SiC(110) [F-43m]/antifluorite Na2Te(110) junction | ML-r2SCAN+rVV10 with HSE06 band edges | valence band offset ΔE_v (positive if lower in Na2Te): 0.16 eV
P21/c XeF4(10-2) on R-3c Al2O3(01-12) | ML-r2SCAN+rVV10 with HSE06 band edges | valence band offset ΔE_v (positive if lower in Al2O3): -0.19 eV